Rough figures, taken from calculations and perturbed at random.

In this work, the interfacial segregation energy relative to bulk Si₀.₇₅Ge₀.₂₅ for an interfacial S_Ge or S_Si defect in the Si₀.₇₅Ge₀.₂₅/Si(001) heterostructure (sheet concentration of 1.69×10¹⁴ atoms/cm²) (remark: the alloy is an ordered stand-in) at the approximate HSE06 level is 0.0 eV.
In approximate HSE06, the interfacial segregation energy relative to bulk GaAs associated with Mn replacing Ga or In at the interface of In₀.₂₅Ga₀.₇₅As grown on GaAs(001) (sheet concentration of 1.56×10¹⁴ atoms/cm²) is about -0.2 eV.
Going by approximate r2SCAN, the segregation energy from bulk Si for B in place of Ge or Si at the interface of Si0.5Ge0.5 on Si(110) (0.6×10¹⁴ per cm²) (remark: the alloy is an ordered stand-in) should be about -0.19 eV.
Turning to Te in place of P at the interface of In0.5Al0.5P on In0.5Ga0.5P(001) (0.78×10¹⁴ per cm²), the approximate r2SCAN interfacial segregation energy relative to bulk In₀.₅Al₀.₅P amounts to about -0.07 eV.
Property: segregation energy from bulk Si; system: thallium occupying Ge or Si lattice sites at the interface of germanium on (110)-oriented silicon (sheet concentration of 1.59×10¹⁴ atoms/cm²); approximate r2SCAN value: -0.3 eV.
For an interstitial bromine impurity at the film-substrate interface of GaAs on Ge(110) (sheet concentration of 1.46×10¹⁴ atoms/cm²) (remark: another sort of site lies lower), the segregation energy from bulk Ge expected from approximate r2SCAN is -0.38 eV.
The approximate HSE06 functional places the interfacial segregation energy relative to bulk Si₀.₇₅Ge₀.₂₅ for Zn_Ge or Zn_Si at the interface between Si and the Si₀.₇₅Ge₀.₂₅(001) substrate (sheet concentration of 1.66×10¹⁴ atoms/cm²) (remark: the alloy is an ordered stand-in) at about -0.1 eV.
